# Machine-learning estimates for known or invented materials (not simulated directly)

## Al$_{5}$Co$_{10}$Ga$_{4}$Ru(132) slab (space group I4/m)
ML-RPBE results
RPBE-calculated nitrogen adsorption energy ΔE_N*: -0.60 eV

## AgBi$_{2}$La(001) slab (space group P4/nmm)
an ML model of the study of adsorption in HSE06+D4 (starting from r2SCAN+rVV10's structures) results
adsorption energy E$_{ads}$ of CO calculated using HSE06 with the D4 dispersion correction: -0.85 eV